Surrogate-model predictions

{"formula": "4H-SiC", "sg": "P63mc", "case": "Cl on C's site next to Sb on Si's site", "xc": "estimated DFT-HSE06", "remark": "shallow levels aren't counted", "transition level above valence band (0/-1) [eV]": 3.07}